Neural-network predictions for known or invented materials (not first-principles results).

| formula | space group | case | theory | remark | result |
|---|---|---|---|---|---|
| AgCo6Ga2 | Amm2, #38 | - | ML-DFT-r2SCAN | - | color coordinate L* 81.7 |
| CaAsF5 | P21/c, #14 | - | ML-DFT-r2SCAN | - | ΣI_IR 2165 km/mol |
| Zr2VRe3 | P63/mmc, #194 | - | ML-DFT-r2SCAN | - | color coordinate L* 82.4 |
| Nb6FeCo4 | Pmmn, #59 | - | ML-DFT-r2SCAN | - | reflectivity (633 nm) 58.5 % |
| ScGaO3 | Pbcn, #60 | - | ML-DFT-r2SCAN | - | ωLO,max at Γ 775 cm-1 |
| lanthanum monochloride | P42/mmc, #131 | - | ML-r2SCAN+rVV10 | - | width of the photon-energy range with hyperbolic dispersion 0.029 eV |
| Ag7AlP2Te2 | I4/mmm | - | ML-DFT-r2SCAN | - | imaginary part of the dielectric function at 633 nm 15.8 |
| Lu3Bi6Br2O12F | P4/mmm | at 300 K | ML-DFT-r2SCAN | - | percent 4-phonon contribution to τ⁻¹ of heat-carrying phonons 11.0 |
| Li8CeO6 | R-3, #148 | - | ML-r2SCAN shifted to the HSE06 gap | - | ordinary-ray index of refraction at a wavelength of 589 nm 1.81 |
| Cu2GaAlSe2S2 | P1, #1 | - | ML-DFT-r2SCAN | - | polaron binding energy for holes 21.1 meV |
| MgBeO2 | Pna21 | - | ML-DFT-r2SCAN | - | largest longitudinal piezoelectric stress constant 1.61 C m⁻² |
| tin(II) sulfide | Pnma, #62 | point defect Sn_{S}, at the allowed chemical potentials that minimize its formation energy | ML-r2SCAN+rVV10 with HSE06 band edges | further charges may be stable | formation energy at the VBM for charge state -1 2.36 eV |
| Sc6Cu18SnO31 | P312, #149 | - | ML-r2SCAN+U | - | logarithmic volume derivative of the magnetic moment 0.29 |
| Cu4MoNb3O12 | R-3, #148 | - | ML-r2SCAN+U | - | magnetic energy difference ΔE = E_other − EFM (lowest-energy other order) -1 meV per magnetic atom |
| GaAl2P3 | P21, #4 | - | ML-r2SCANh, of the electrons alone, at long wavelengths | - | index of refraction (n) 2.79 |
| Hf7Zr14Ti7IrOs3 | C2/m, #12 | - | ML-DFT-r2SCAN | - | mean ε2 over 800–2500 nm (interband only, no Drude term) 45.2 |
| NaCa3NbO6 | R-3c, #167 | T = 300 K | ML-DFT-r2SCAN | - | frequency below which phonons contribute 50% of κL 73.0 cm-1 |
| Mg3AgSn3Ge2 | P-62m | - | ML-DFT-r2SCAN | - | color coordinate L* 86.4 |
| ordered P2Te1.5Se1.5 | Cm, #8 | T = 300 K | ML-r2SCAN+rVV10 | - | lattice part of the thermal conductivity along c 0.77 W/(m K) |
| La2MnIrN4 | C2/m, #12 | - | ML-DFT-r2SCAN | - | interband part of Im ε(ω) at a photon energy of 3 eV 9.4 |
| C2/c SrGeO3(11-1) on P63/m Si3N4(10-10), fit 2 | - | - | ML-r2SCAN+rVV10 | - | interface dipole -1.65 eV |
| Y2Ir4O9 | Ia-3, #206 | - | ML-DFT-r2SCAN | - | DOS effective mass md* of the conduction band 4.4 m₀ |
| SrPd4Ge4 | I4/m, #87 | - | ML-DFT-r2SCAN | - | reflectivity (650 nm) 55.6 % |
| Nb4Mo2Ga3C3 | C2/c, #15 | - | ML-DFT-r2SCAN | - | lowest bare plasma energy over all polarisations 2.26 eV |